Learned estimates of DFT results for possibly hypothetical materials (not calculations).

PdIn₆ (space group Cmcm) was studied in ML-r2SCAN, where its rms Fermi velocity ⟨v_F²⟩^(1/2) equals 9.4 ×10⁵ m/s.
Al₂Ga₇Ni₅Pt₂ (space group F4̄3m) was studied in ML-r2SCAN, where its interband contribution to ε_2 at 1 eV equals 28.3.
Within ML-r2SCAN+rVV10, MgSb₄Te₇ (space group P3̄m1) is found to have a predicted volume deformation potential of the band gap a_V of 4.00 eV.
Within ML-r2SCAN shifted to the HSE06 gap, LaMg₂NbN₄ (space group P1̄) is found to have a predicted absorption onset relative to the band gap of 0.317 eV.